Machine-learning estimates, not calculations

Task: estimate the surrogate r2SCAN+rVV10 result for TaB(001) (Cmcm) covered by TaNi2(001) (I4/mmm).
Answer: work of separation per unit area 5.3 J/m2

Task: estimate the surrogate r2SCAN+rVV10 result for Pt2Si(100) (I4/mmm) covered by Mg(10-11) (P63/mmc).
Answer: work of separation per unit area 2.8 J/m2

Q: What does surrogate r2SCAN+rVV10 give for Cu3TaTe4(100) (P-43m) covered by MgO(100) (Fm-3m)?
A: The work of separation per unit area is 0.6 J/m2.

Task: estimate the surrogate r2SCAN+rVV10 result for LaCuOSe(100) (P4/nmm) covered by VTc(100) (Pm-3m) (remark: this method failed a lab check: work of separation).
Answer: work of separation per unit area 2.3 J/m2